To the reader: each result here is what a machine-learned model estimates the named functional would give, not a calculation or measurement. Some random noise has been added.

For the work of separation after relaxation for Ni(111) in contact with ZrO2(001) (baddeleyite type) across an interface containing 0.33 ML of O (remark: not checked against measurements), the ML-estimated r²SCAN value is 1.1 J/m2.
The ML-estimated r2SCAN+rVV10 data give the relaxed work of adhesion for the Au(001)/TaN-terminated ε-Fe2N-type Ta2N(10-11) interface with 2.1 Ti atoms per square nanometre (remark: this method has passed no lab check, and failed one on pairs that react) as 2.8 J/m2.
Checked the ML-estimated r²SCAN relaxed work of separation (impurity left on the energetically preferred surface) for the AgMg(110)/fluorite-type CoSi2(111) junction incorporating 8.2e14 atoms/cm² of F (remark: not checked against measurements) and got 0.3 J/m2.
In this work, the work of adhesion (energy per area to part the interface into relaxed surfaces, leaving the impurity where the energy is lower) for the interface between NiAl(110) and rutile-type MgF2(110) containing an amount of Mn equivalent to 0.71 ML (remark: this method failed a lab check: a work of adhesion's change between two substrates) at the ML-estimated r2SCAN+rVV10 level is about 0.7 J/m2.
Property: relaxed interfacial work of separation; system: an interface holding an amount of H equivalent to 3/4 ML between Rh(111) and TiO2(101) (rutile type) (remark: not checked against measurements); ML-estimated r²SCAN value: 0.07 J/m2.
Within the ML-estimated r2SCAN+rVV10 approximation, the work of adhesion (energy per area to part the interface into relaxed surfaces, leaving the impurity where the energy is lower) for Pd(111) deposited over an amount of Zr equivalent to 0.20 ML on wurtzite-type ZnO(10-10) (remark: this method failed a lab check: a work of adhesion's change between two substrates) takes the value 3.3 J/m2.
Applied to the RuAl(110)-on-Sr-terminated orthorhombic perovskite-type SrZrO3(101) interface carrying 3.0 O atoms per square nanometre (remark: this method failed a lab check: a work of adhesion's change between two substrates), ML-estimated r2SCAN+rVV10 gives the relaxed work of separation (impurity left on the energetically preferred surface) as 1.1 J/m2.
With ML-estimated r2SCAN+rVV10, the relaxed interfacial work of separation for the interface between W(110) and orthorhombic perovskite-type CaZrO3(001) containing 0.83 ML of H (remark: this method failed a lab check: a work of adhesion's change between two substrates) is 1.37 J/m2.
